A fitted model's guesses for materials that may not exist:

- Li3Zn2SbO6 [C2/m], (100) surface, from the bulk band edges: ML-DFT (r2SCAN) ionization potential 5.99 eV
- Cu2(OH)3F [P-31m], (10-11)-oriented surface, from the bulk band edges: ML-hybrid DFT (HSE06) ionization potential 7.10 eV
- LiAcVN3 [Cmcm], (1 3 0)-oriented surface, from the bulk band edges: ML-hybrid DFT (HSE06) ionization potential 3.90 eV
- Ba4GaSbO8 [Cmmm], (0 1 0)-oriented surface, from the bulk band edges: ML-hybrid DFT (HSE06) ionization potential 4.22 eV
- Bi2Si2O7 [C2/m], (0 0 1)-oriented surface, from the bulk band edges: ML-hybrid DFT (HSE06) ionization potential 4.88 eV
- Ba2NiN2 [I4/mmm], (1 1 0)-oriented surface, from the bulk band edges: ML-hybrid DFT (HSE06) ionization potential 3.76 eV
- H3B3O6 [Pnma], (0 1 2)-oriented surface, from the bulk band edges: ML-hybrid DFT (HSE06) ionization potential 9.39 eV
- Mn9H7ClCuN3O2 [P-1], (1 0 3)-oriented surface, from the bulk band edges: ML-r2SCAN+rVV10 ionization potential 4.04 eV
- anti-K2NiF4-type K4OBr2, (1 0 1)-oriented surface, from the bulk band edges: ML-hybrid DFT (HSE06) ionization potential 3.03 eV
- NbAsO4 [Pnna], (1 0 2)-oriented surface, from the bulk band edges: ML-DFT (r2SCAN) ionization potential 7.61 eV
- CaSO4 [Cmcm], (041) surface, from the bulk band edges: ML-DFT (r2SCAN) ionization potential 7.85 eV
- H2Ca(SeO4)2 [Cmmm], (201) surface, from the bulk band edges: ML-hybrid DFT (HSE06) ionization potential 9.28 eV
- Sr3Mg2Cu2Sb4 [P-3m1], (0001)-oriented surface, from the bulk band edges: ML-hybrid DFT (HSE06) ionization potential 3.09 eV
- CsTmCdSe3 [Cmcm], (010) surface, from the bulk band edges: ML-hybrid DFT (HSE06) (remark: 4f levels left out) ionization potential 3.35 eV
- KHgAuS2 [P2/c], (0 1 1)-oriented surface, from the bulk band edges: ML-hybrid DFT (HSE06) ionization potential 5.08 eV
- AgMg2ScS4 [P2/m], (0 1 1)-oriented surface, from the bulk band edges: ML-hybrid DFT (HSE06) ionization potential 5.72 eV
- ordered Sr0.5Ca0.5HfO3 [Imm2], (4 1 1)-oriented surface, from the bulk band edges: ML-DFT (r2SCAN) ionization potential 5.88 eV
- C16H11N3 [P-1], (1 0 -1)-oriented surface, from the bulk band edges: ML-DFT (r2SCAN) ionization potential 5.14 eV
- LiSb3O8 [P2_1/c], (0 0 1)-oriented surface, from the bulk band edges: ML-r2SCAN+U ionization potential 8.35 eV
- Sb2Te3 [Pnma], (1 0 1)-oriented surface, from the bulk band edges: ML-r2SCAN+rVV10 ionization potential 5.04 eV
- Cd3P2 [P-3m1], (10-11)-oriented surface, from the bulk band edges: ML-r2SCAN+rVV10 ionization potential 4.37 eV
- FeZr6Cl14 [Cmce], (3 1 1)-oriented surface, from the bulk band edges: ML-r2SCAN+rVV10 ionization potential 5.29 eV
- La2SeF4 [R-3m], (0001)-oriented surface, from the bulk band edges: ML-DFT (r2SCAN) ionization potential 4.94 eV
- RbMnN [I4/mmm], (100) surface, from the bulk band edges: ML-DFT (r2SCAN) ionization potential 2.02 eV
- Ba3Np2O8(SeO3) [P-1], (01-1) surface, from the bulk band edges: ML-r2SCAN+U ionization potential 5.61 eV
- LiAlSiO4·H2O [Pna2_1], (1 2 0)-oriented surface, from the bulk band edges: ML-DFT (r2SCAN) ionization potential 7.36 eV
- ScSbO4 [I41/a], (110) surface, from the bulk band edges: ML-DFT (r2SCAN) ionization potential 7.86 eV
- ordered Ga0.5Al0.5Sb [P-4m2], (1 1 2)-oriented surface, from the bulk band edges: ML-r2SCAN+rVV10 ionization potential 4.86 eV
- Ni4V2O9 [P-3c1], (10-10)-oriented surface, from the bulk band edges: ML-DFT (r2SCAN) ionization potential 5.90 eV
- RaSr2F6 [Ccce], (0 0 1)-oriented surface, from the bulk band edges: ML-DFT (r2SCAN) ionization potential 7.08 eV
- Ba4KAuO6 [Cmcm], (1 1 0)-oriented surface, from the bulk band edges: ML-DFT (r2SCAN) ionization potential 3.00 eV
- Fe(LuF4)F [C2/c], (1 0 0)-oriented surface, from the bulk band edges: ML-r2SCAN+U ionization potential 6.06 eV